Surrogate-model predictions

Formula; Space group; System; Method; Remark; Result
GaN; -; Al–As defect pair (Al_Ga–As_Ga); estimated HSE; -; binding energy (positive if they attract) (Al_Ga(0) + As_Ga(0) → Al_Ga–As_Ga(0)) 0.06 eV
GaAs; -; vacancy-assisted diffusion of substitutional S on As sites, net charge 0; ML-HSE; -; migration barrier 2.59 eV
4H-SiC; P6₃mc; Li–P defect pair (Li_Si–P_Si); ML-estimated HSE; -; binding energy (positive if they attract) (between neutral defects) 3.2 eV
Si; -; Cl–Co defect pair (Clᵢ–Coᵢ); estimated HSE; -; binding energy (positive if they attract) (Cl_i(0) + Co_i(+1) → Cl_i–Co_i(+1)) 0.5 eV
monoclinic HfO₂; -; W–Fe defect pair (W_Hf–Feᵢ); ML-estimated HSE; shallow levels aren't counted; transition level above valence band (+3/+2) 2.39 eV
anatase TiO₂; I4₁/amd; interstitial vanadium diffusion, triply positive; ML-estimated HSE; -; migration barrier 1.24 eV
alpha-quartz SiO₂; P3₂21; Cd–C defect pair (Cd_Si–Cᵢ); ML-predicted HSE; -; binding energy (positive if they attract) (Fermi level at mid-gap) 2.89 eV
zinc-blende InP; F-43m; As on In's site next to Te on P's site; ML-HSE; -; binding energy (positive if they attract) (Fermi level at the valence band's top) -0.77 eV
HfSiO₄; I4₁/amd; Be–Se defect pair (Be_Hf–Se_O); ML-HSE; shallow levels aren't counted; transition level above valence band (0/-1) 2.47 eV
HfZrO4; Pc; Li on Hf's site next to Na on Hf's site, an ordered alloy; ML-estimated HSE; -; binding energy (positive if they attract) (Li_Hf(0) + Na_Hf(-1) → Li_Hf–Na_Hf(-1)) 1.49 eV
β-Si₃N₄; P6₃/m; Sᵢ diffusion, doubly positive; ML-r²SCAN; -; migration barrier 0.72 eV
h-BN; P63/mmc; In on B's site next to interstitial H; ML-HSE; -; binding energy (positive if they attract) (In_B(0) + H_i(-1) → In_B–H_i(-1)) 1.12 eV
α-Al₂O₃; R3̄c; Si–Ta defect pair (Si_O–Ta_Al); surrogate HSE; shallow levels aren't counted; transition level above valence band (0/-1) 6.05 eV
ZnO; -; C–vacancy defect pair (C_O–V_Zn); estimated HSE; shallow levels aren't counted; transition level above valence band (+5/+4) 0.19 eV
AlN; -; As–vacancy defect pair (As_N–V_Al); surrogate HSE; shallow levels aren't counted; transition level below conduction band (+1/0) 3.31 eV
zinc-blende ZnS; F4̄3m; Liᵢ diffusion, singly positive; estimated HSE; -; migration barrier 0.59 eV
β-Ga₂O₃; -; Be–Mo defect pair (Be_Ga–Mo_Ga); estimated HSE; shallow levels aren't counted; transition level above valence band (+1/0) 2.48 eV
InGaZnO4; P2/m; Hf on Zn's site next to Sr on In's site, an ordered alloy; surrogate HSE; -; binding energy (positive if they attract) (Hf_Zn(+2) + Sr_In(-1) → Hf_Zn–Sr_In(+1)) 0.68 eV
C; Fd3̄m; Sn–Zn defect pair (Sn_C–Zn_C); ML-estimated HSE; -; binding energy (positive if they attract) (Sn_C(0) + Zn_C(0) → Sn_C–Zn_C(0)) 3.9 eV
molybdenite (MoS₂); P6₃/mmc; B–Cl defect pair (B_Mo–Cl_S); ML-predicted HSE; -; binding energy (positive if they attract) (between neutral defects) 1.85 eV
bixbyite In₂O₃; -; Ca–P defect pair (Ca_In–P_O); ML-estimated HSE; -; binding energy (positive if they attract) (between neutral defects) 2.14 eV
ZrO2; P42/nmc; Ag migration by the vacancy mechanism, tetragonal, on Zr's site, paired with a vacancy of Zr, charge -6; ML-estimated HSE; -; migration barrier 2.76 eV
2H-WS₂; P6₃/mmc; C–Li defect pair (C_S–Li_W); ML-estimated HSE; -; binding energy (positive if they attract) (C_S(-1) + Li_W(-2) → C_S–Li_W(-3)) -0.12 eV
rutile SnO₂; P4₂/mnm; Inᵢ diffusion, singly positive; estimated r²SCAN; -; migration barrier 0.59 eV